Surrogate-model predictions

Formula  Theory  Ideal work of separation (W_sep) [J/m^2]
fcc Au(111)/tetragonal TiGa3(001) interface  ML-predicted r2SCAN+rVV10  2.77
R-3m PtTe(0001) on P63/mmc TaS2(0001)  ML-predicted r2SCAN+rVV10  0.43